| compound | space group | system | theory | remark | result |
|---|---|---|---|---|---|
| Hf2Pa2C3 | P4bm | - | ML-DFT (r2SCAN) | - | formation energy -0.65 eV/atom |
| MgAl2S4 | Pnnm | (010) surface | ML-r2SCAN+rVV10 | - | ionization potential 6.69 eV |
| Ba2MgHgSe4 | P4/mmm | Se interstitial migration, ion charge: -2, path: the easiest | ML-r2SCAN on a learned potential's paths | - | migration barrier 0.35 eV |
| Ra4Se3SCl24 | R-3m | - | ML-hybrid DFT (HSE06) | - | predicted band gap 2.80 eV |
| InGa2Se4 | Imm2 | - | ML-r2SCAN+rVV10 | - | mean lattice thermal conductivity with one isotope of each element at 300 K by the Boltzmann equation in r2SCAN 1.61 W/(m K) |
| YSc3Al2Zn6Se15 | C2/c | - | ML-DFT (r2SCAN) | - | electronic permittivity by r2SCAN 6.88 |
| YMg3Si4 | Ibam | neutral missing Mg atom, Mg-rich limit | ML-DFT (r2SCAN) | - | formation energy 0.82 eV |
| largely disordered Zn3Mg on amorphous ZrO2 | - | - | ML-DFT (r2SCAN) | a learned potential made the glass; this method failed a lab check | effective work function 3.62 eV |